ML estimates for real and hypothetical materials.

## SnMoTa2 (No. 129)
ML-DFT (r2SCAN) results
ΔE_f: -0.02 eV/atom